{"compound": "amorphous Sr57Ge43 oxynitride with 9% N", "method": "ML-r2SCAN", "remark": "a learned potential made the glass", "formation energy per atom [eV per atom]": -2.6}
{"compound": "orthorhombic GaSc", "space_group": "Pbcm", "method": "ML-r2SCAN", "predicted band gap E_g [eV]": 0.0}
{"compound": "C10H16", "space_group": "P-421c", "method": "ML-r2SCAN+rVV10", "bulk modulus [GPa]": 12}
{"compound": "hexagonal AlF3Mg3O3", "space_group": "P63/m", "system": "temp. 300 K", "method": "ML-r2SCAN", "isotopically pure lattice thermal conductivity [W m⁻¹ K⁻¹]": 16}
{"compound": "InGaSb2 (100) [zincblende (110)]/Ge (110) interface, coincidence cell 2", "method": "ML-r2SCAN+rVV10", "remark": "this method failed a lab check", "interfacial work of separation [J/m2]": 1.3}
{"compound": "tetragonal Al2F4S", "space_group": "P42/n", "method": "ML-r2SCAN", "hole effective mass m_h* [m0]": 2.4}
{"compound": "Sr4MgAg3", "space_group": "Pmm2", "method": "ML-r2SCAN", "predicted band gap E_g [eV]": 0.0}
{"compound": "trigonal CsF6TlZr", "space_group": "P312", "method": "ML-HSE06", "predicted band gap E_g [eV]": 6.4}